Task: estimate the ML model of a dielectric-dependent hybrid + spin-orbit coupling result for β-In0.5Ga1.5O3/β-Ga2O3 on β-Al0.25Ga1.75O3(−201) (remark: this method failed a lab check).
Answer: valence band offset ΔE_v (positive if lower in β-Ga₂O₃) 0.32 eV

Q: What does an ML model of a dielectric-dependent hybrid + spin-orbit coupling give for the interface of PbTiO₃ with LaAlₓIn₁₋ₓO₃ (x = 0.5), pseudomorphic on LaAl₀.₇₅Sc₀.₂₅O₃(001) (remark: this method failed a lab check)?
A: The valence band offset ΔE_v (positive if lower in LaAl₀.₅In₀.₅O₃) is 1.41 eV.

Q: What does an ML model of a dielectric-dependent hybrid + spin-orbit coupling give for the interface of SrHfₓGe₁₋ₓO₃ (x = 0.5) with La₀.₅Y₀.₅Sc₀.₅In₀.₅O₃, pseudomorphic on LaInO₃(001) (remark: this method failed a lab check)?
A: The valence band offset ΔE_v (positive if lower in La₀.₅Y₀.₅Sc₀.₅In₀.₅O₃) is -0.35 eV.

Q: What does an ML model of a dielectric-dependent hybrid + spin-orbit coupling give for the interface of Ba₀.₅Sr₀.₅Zr₀.₂₅Hf₀.₇₅O₃ with LaScO₃, pseudomorphic on SrHfO₃(001) (remark: this method failed a lab check)?
A: The valence band offset ΔE_v (positive if lower in LaScO₃) is -0.50 eV.

Q: What does an ML model of a dielectric-dependent hybrid + spin-orbit coupling give for the interface of La₀.₅Bi₀.₅Al₀.₇₅Sc₀.₂₅O₃ with KTaₓSb₁₋ₓO₃ (x = 0.5), pseudomorphic on PbTiO₃(001) (remark: this method failed a lab check)?
A: The valence band offset ΔE_v (positive if lower in KTa₀.₅Sb₀.₅O₃) is 0.88 eV.

Task: estimate the ML model of a dielectric-dependent hybrid + spin-orbit coupling result for the interface of β-AlₓIn₁₋ₓGaO₃ (x = 0.75) with β-(InₓGa₁₋ₓ)₂O₃ (x = 0.25), pseudomorphic on β-Al₀.₇₅In₀.₂₅GaO₃(001) (remark: this method failed a lab check).
Answer: valence band offset ΔE_v (positive if lower in β-In₀.₅Ga₁.₅O₃) -0.16 eV

Q: What does an ML model of a dielectric-dependent hybrid + spin-orbit coupling give for the interface of β-AlInₓGa₁₋ₓO₃ (x = 0.25) with β-(AlₓGa₁₋ₓ)₂O₃ (x = 0.75), pseudomorphic on β-Al₀.₇₅Ga₁.₂₅O₃(2̄01) (remark: this method failed a lab check)?
A: The valence band offset ΔE_v (positive if lower in β-Al₁.₅Ga₀.₅O₃) is 0.42 eV.

Q: What does an ML model of a dielectric-dependent hybrid + spin-orbit coupling give for the interface of β-(AlₓIn₁₋ₓ)₂O₃ (x = 0.75) with β-Al₁.₂₅In₀.₅Ga₀.₂₅O₃, pseudomorphic on β-Al₀.₅Ga₁.₅O₃(010) (remark: this method failed a lab check)?
A: The valence band offset ΔE_v (positive if lower in β-Al₁.₂₅In₀.₅Ga₀.₂₅O₃) is -0.09 eV.

Task: estimate the ML model of a dielectric-dependent hybrid + spin-orbit coupling result for the interface of SrZrₓSn₁₋ₓO₃ (x = 0.75) with Ba₀.₅Ca₀.₅Zr₀.₂₅Hf₀.₇₅O₃, pseudomorphic on NdScO₃(001) (remark: this method failed a lab check).
Answer: valence band offset ΔE_v (positive if lower in Ba₀.₅Ca₀.₅Zr₀.₂₅Hf₀.₇₅O₃) -0.06 eV

Q: What does an ML model of a dielectric-dependent hybrid + spin-orbit coupling give for the interface of NaTaO₃ with BaSnₓTi₁₋ₓO₃ (x = 0.25), pseudomorphic on Ba₀.₅Ca₀.₅TiO₃(001) (remark: this method failed a lab check)?
A: The valence band offset ΔE_v (positive if lower in BaSn₀.₂₅Ti₀.₇₅O₃) is -0.27 eV.

Q: What does an ML model of a dielectric-dependent hybrid + spin-orbit coupling give for KTaO3/LaScO3 on PrScO3(001) (remark: this method failed a lab check)?
A: The valence band offset ΔE_v (positive if lower in LaScO₃) is 0.02 eV.

Task: estimate the ML model of a dielectric-dependent hybrid + spin-orbit coupling result for β-Al1.25Ga0.75O3/β-Al0.5In0.25Ga1.25O3 on β-Al0.25Ga1.75O3(010) (remark: this method failed a lab check).
Answer: valence band offset ΔE_v (positive if lower in β-Al₀.₅In₀.₂₅Ga₁.₂₅O₃) -0.17 eV

Task: estimate the ML model of a dielectric-dependent hybrid + spin-orbit coupling result for the interface of LaScO₃ with LaₓBi₁₋ₓScO₃ (x = 0.5), pseudomorphic on Ba₀.₅Pb₀.₅TiO₃(001) (remark: this method failed a lab check).
Answer: valence band offset ΔE_v (positive if lower in La₀.₅Bi₀.₅ScO₃) -0.82 eV

Task: estimate the ML model of a dielectric-dependent hybrid + spin-orbit coupling result for the interface of AgTaO₃ with BaₓSr₁₋ₓTiO₃ (x = 0.5), pseudomorphic on Ca₀.₅Pb₀.₅Sn₀.₅Ti₀.₅O₃(001) (remark: this method failed a lab check).
Answer: valence band offset ΔE_v (positive if lower in Ba₀.₅Sr₀.₅TiO₃) 0.25 eV

Task: estimate the ML model of a dielectric-dependent hybrid + spin-orbit coupling result for β-Al0.25In0.25Ga1.5O3/β-Al1.25Ga0.75O3 on β-Sc0.25Ga1.75O3(−201) (remark: this method failed a lab check).
Answer: valence band offset ΔE_v (positive if lower in β-Al₁.₂₅Ga₀.₇₅O₃) 0.38 eV

Q: What does an ML model of a dielectric-dependent hybrid + spin-orbit coupling give for LaScO3/K0.5Na0.5NbO3 on SrTiO3(001) (remark: this method failed a lab check)?
A: The valence band offset ΔE_v (positive if lower in K₀.₅Na₀.₅NbO₃) is 0.07 eV.

Task: estimate the ML model of a dielectric-dependent hybrid + spin-orbit coupling result for the interface of BaₓPb₁₋ₓHfO₃ (x = 0.5) with PbSnO₃, pseudomorphic on AgTaO₃(001) (remark: this method failed a lab check).
Answer: valence band offset ΔE_v (positive if lower in PbSnO₃) 0.12 eV

Task: estimate the ML model of a dielectric-dependent hybrid + spin-orbit coupling result for the interface of BaSnO₃ with NaTaO₃, pseudomorphic on PbHfO₃(001) (remark: this method failed a lab check).
Answer: valence band offset ΔE_v (positive if lower in NaTaO₃) -0.44 eV

Q: What does an ML model of a dielectric-dependent hybrid + spin-orbit coupling give for β-Al1.25In0.25Ga0.5O3/β-Al0.25Ga1.75O3 on β-AlGaO3(−201) (remark: this method failed a lab check)?
A: The valence band offset ΔE_v (positive if lower in β-Al₀.₂₅Ga₁.₇₅O₃) is -0.04 eV.

Task: estimate the ML model of a dielectric-dependent hybrid + spin-orbit coupling result for the interface of YₓBi₁₋ₓInO₃ (x = 0.5) with KTaₓNb₁₋ₓO₃ (x = 0.5), pseudomorphic on KTa₀.₇₅Nb₀.₂₅O₃(001) (remark: this method failed a lab check).
Answer: valence band offset ΔE_v (positive if lower in KTa₀.₅Nb₀.₅O₃) 0.79 eV

Q: What does an ML model of a dielectric-dependent hybrid + spin-orbit coupling give for the interface of LaAlₓSc₁₋ₓO₃ (x = 0.25) with BaGeO₃, pseudomorphic on La₀.₅Y₀.₅ScO₃(001) (remark: this method failed a lab check)?
A: The valence band offset ΔE_v (positive if lower in BaGeO₃) is -0.08 eV.

Task: estimate the ML model of a dielectric-dependent hybrid + spin-orbit coupling result for the interface of β-(InₓGa₁₋ₓ)₂O₃ (x = 0.125) with β-(AlₓGa₁₋ₓ)₂O₃ (x = 0.375), pseudomorphic on β-Al₀.₅In₀.₂₅Ga₁.₂₅O₃(010) (remark: this method failed a lab check).
Answer: valence band offset ΔE_v (positive if lower in β-Al₀.₇₅Ga₁.₂₅O₃) -0.07 eV

Task: estimate the ML model of a dielectric-dependent hybrid + spin-orbit coupling result for the interface of LaScO₃ with KₓAg₁₋ₓTaO₃ (x = 0.5), pseudomorphic on BaHf₀.₇₅Ti₀.₂₅O₃(001) (remark: this method failed a lab check).
Answer: valence band offset ΔE_v (positive if lower in K₀.₅Ag₀.₅TaO₃) -0.29 eV

Q: What does an ML model of a dielectric-dependent hybrid + spin-orbit coupling give for the interface of BaₓCa₁₋ₓSnO₃ (x = 0.5) with BaZrₓHf₁₋ₓO₃ (x = 0.75), pseudomorphic on SrZr₀.₅Sn₀.₅O₃(001) (remark: this method failed a lab check)?
A: The valence band offset ΔE_v (positive if lower in BaZr₀.₇₅Hf₀.₂₅O₃) is -0.29 eV.

Task: estimate the ML model of a dielectric-dependent hybrid + spin-orbit coupling result for the interface of PbTiO₃ with AgNbO₃, pseudomorphic on SrHf₀.₂₅Ti₀.₇₅O₃(001) (remark: this method failed a lab check).
Answer: valence band offset ΔE_v (positive if lower in AgNbO₃) 0.26 eV

Q: What does an ML model of a dielectric-dependent hybrid + spin-orbit coupling give for the interface of La₀.₅Y₀.₅Sc₀.₇₅Lu₀.₂₅O₃ with LaScO₃, pseudomorphic on PbZr₀.₇₅Sn₀.₂₅O₃(001) (remark: this method failed a lab check)?
A: The valence band offset ΔE_v (positive if lower in LaScO₃) is 0.15 eV.

Q: What does an ML model of a dielectric-dependent hybrid + spin-orbit coupling give for the interface of SrSnO₃ with Ba₀.₅Ca₀.₅Zr₀.₂₅Hf₀.₇₅O₃, pseudomorphic on BaZrO₃(001) (remark: this method failed a lab check)?
A: The valence band offset ΔE_v (positive if lower in Ba₀.₅Ca₀.₅Zr₀.₂₅Hf₀.₇₅O₃) is -0.04 eV.

Q: What does an ML model of a dielectric-dependent hybrid + spin-orbit coupling give for the interface of Ba₀.₅Pb₀.₅Zr₀.₂₅Ti₀.₇₅O₃ with PbHfₓTi₁₋ₓO₃ (x = 0.75), pseudomorphic on AgNbO₃(001) (remark: this method failed a lab check)?
A: The valence band offset ΔE_v (positive if lower in PbHf₀.₇₅Ti₀.₂₅O₃) is -0.22 eV.

Task: estimate the ML model of a dielectric-dependent hybrid + spin-orbit coupling result for SrHfO3/LaScO3 on LSAT(001) (remark: this method failed a lab check).
Answer: valence band offset ΔE_v (positive if lower in LaScO₃) -0.52 eV

Q: What does an ML model of a dielectric-dependent hybrid + spin-orbit coupling give for the interface of SrSnₓTi₁₋ₓO₃ (x = 0.75) with SrZrO₃, pseudomorphic on NaTa₀.₅Nb₀.₅O₃(001) (remark: this method failed a lab check)?
A: The valence band offset ΔE_v (positive if lower in SrZrO₃) is -0.05 eV.

Q: What does an ML model of a dielectric-dependent hybrid + spin-orbit coupling give for the interface of β-(InₓGa₁₋ₓ)₂O₃ (x = 0.125) with β-Al₀.₇₅In₀.₅Ga₀.₇₅O₃, pseudomorphic on β-Al₀.₅Ga₁.₅O₃(010) (remark: this method failed a lab check)?
A: The valence band offset ΔE_v (positive if lower in β-Al₀.₇₅In₀.₅Ga₀.₇₅O₃) is -0.09 eV.

Task: estimate the ML model of a dielectric-dependent hybrid + spin-orbit coupling result for the interface of CaTiO₃ with AgTaₓNb₁₋ₓO₃ (x = 0.5), pseudomorphic on Y₀.₅Bi₀.₅Al₀.₅Lu₀.₅O₃(001) (remark: this method failed a lab check).
Answer: valence band offset ΔE_v (positive if lower in AgTa₀.₅Nb₀.₅O₃) -0.70 eV